Within ML-r2SCAN, SrMg2Ag5 [I4/mmm] is found to have a hydrostatic bulk modulus of 59 GPa.
Within ML-r2SCAN+rVV10, Al$_{4}$ZnCdTe$_{8}$ [P2$_{1}$] is found to have a hydrostatic bulk modulus of 33 GPa.
Within ML-r2SCAN+rVV10, Y$_{4}$Ge$_{9}$BiAs$_{2}$Se$_{13}$ [Pmc2$_{1}$] is found to have a hydrostatic bulk modulus of 44 GPa.
Within ML-r2SCAN, IrTi$_{2}$Ru$_{3}$ [Cmmm] is found to have a hydrostatic bulk modulus of 266 GPa.
Within ML-r2SCAN, K$_{2}$RbTlF$_{6}$ [Fm-3m] is found to have a hydrostatic bulk modulus of 34 GPa.
SrMg$_{6}$In$_{2}$ [P4/mmm] was studied in ML-r2SCAN, where its hydrostatic bulk modulus equals 39 GPa.
Within ML-r2SCAN+rVV10, CuTaNbS$_{4}$ [P3m1] is found to have a hydrostatic bulk modulus of 63 GPa.
InNi8 [I4/mmm] was studied in ML-r2SCAN, where its hydrostatic bulk modulus equals 192 GPa.
La$_{2}$Hf$_{3}$Zr$_{3}$Al$_{3}$Hg$_{2}$ [Amm2] was studied in ML-r2SCAN, where its hydrostatic bulk modulus equals 88 GPa.
V$_{2}$ZrNbO$_{8}$ [Imm2] was studied in ML-r2SCAN+U, where its hydrostatic bulk modulus equals 205 GPa.
MnS$_{2}$ [Pnnm] was studied in ML-r2SCAN, where its hydrostatic bulk modulus equals 66 GPa.
Within ML-r2SCAN, Ca$_{5}$Lu$_{2}$Ti$_{6}$Se$_{2}$O$_{18}$ [I4/mmm] is found to have a hydrostatic bulk modulus of 104 GPa.
BaMg$_{4}$Ga$_{4}$Sn$_{8}$Pd$_{3}$ [P4mm] was studied in ML-r2SCAN, where its hydrostatic bulk modulus equals 61 GPa.
Ca$_{2}$NiUO$_{6}$ [P2$_{1}$/c] was studied in ML-r2SCAN+U, where its hydrostatic bulk modulus equals 135 GPa.
CdMgS2 [R3m] was studied in ML-r2SCAN, where its hydrostatic bulk modulus equals 59 GPa.
Within ML-r2SCAN, BaSrCuBi$_{2}$ [P2/m] is found to have a hydrostatic bulk modulus of 33 GPa.
Within ML-r2SCAN, Be$_{2}$Zn$_{2}$B$_{5}$C$_{10}$Br$_{5}$ [P2$_{1}$/m] is found to have a hydrostatic bulk modulus of 41 GPa.
Na$_{2}$NbO$_{4}$ [C2/m] was studied in ML-r2SCAN, where its hydrostatic bulk modulus equals 54 GPa.
Ti$_{2}$RhC$_{2}$ [P4/mbm] was studied in ML-r2SCAN, where its hydrostatic bulk modulus equals 259 GPa.
Within ML-r2SCAN, Sc$_{4}$AlCo$_{2}$RhW$_{3}$ [R32] is found to have a hydrostatic bulk modulus of 152 GPa.
In5Ag [Cm] was studied in ML-r2SCAN, where its hydrostatic bulk modulus equals 45 GPa.
Hf3Co2IrGa3 [P-62m] was studied in ML-r2SCAN, where its hydrostatic bulk modulus equals 160 GPa.
Bi$_{5}$PS$_{4}$ [I4/mmm] was studied in ML-r2SCAN+rVV10, where its hydrostatic bulk modulus equals 59 GPa.
Within ML-r2SCAN, ErHg$_{2}$ [P6$_{3}$/mmc] is found to have a hydrostatic bulk modulus of 72 GPa.
Y$_{2}$MgSiO$_{6}$ [P2$_{1}$] was studied in ML-r2SCAN+U, where its hydrostatic bulk modulus equals 139 GPa.
Ca$_{2}$PCuGa [Imm2] was studied in ML-r2SCAN, where its hydrostatic bulk modulus equals 59 GPa.
Within ML-r2SCAN+rVV10, Co$_{9}$Ga$_{8}$Sb$_{2}$ [C2/m] is found to have a hydrostatic bulk modulus of 127 GPa.
Within ML-r2SCAN, Sc2PdIrGa4 [P-4] is found to have a hydrostatic bulk modulus of 120 GPa.
Within ML-r2SCAN, V5Co3P4Pt [I4/m] is found to have a hydrostatic bulk modulus of 213 GPa.
Within ML-r2SCAN, LaSi$_{2}$Mg$_{5}$ [I4/mmm] is found to have a hydrostatic bulk modulus of 55 GPa.
Within ML-r2SCAN, ReHf$_{2}$F$_{11}$ [Ibam] is found to have a hydrostatic bulk modulus of 95 GPa.
Within ML-r2SCAN, Sc$_{5}$PO$_{5}$ [C2/m] is found to have a hydrostatic bulk modulus of 138 GPa.